Learned estimates of DFT results for real and hypothetical materials (not calculations)

With ML-r2SCAN with HSE06's shift, we obtain for Al–Te–Na–O glass (17.8 at.% Al, 14.2 at.% Te, 8.5 at.% Na and 59.4 at.% O) (remark: a learned potential made the glass; this method failed a lab check) an estimated E<sub>Tauc</sub> of 4.03 eV.
With ML-r2SCAN with HSE06's shift, we obtain for Al–La–O glass (23.6 at.% Al, 16.4 at.% La and 60 at.% O) (remark: a learned potential made the glass; this method failed a lab check) an estimated E<sub>Tauc</sub> of 5.82 eV.
Calculations on Sn–Zn–Sr–O glass (26.5 at.% Sn, 5.5 at.% Zn, 4.8 at.% Sr and 63.2 at.% O) with ML-r2SCAN with HSE06's shift (remark: a learned potential made the glass; this method failed a lab check) yield an estimated E<sub>Tauc</sub> of 2.43 eV.
With ML-r2SCAN with HSE06's shift, we obtain for BTe glass (atomic ratio B:Te = 43:57) (remark: a learned potential made the glass; this method failed a lab check) an estimated E<sub>Tauc</sub> of 1.27 eV.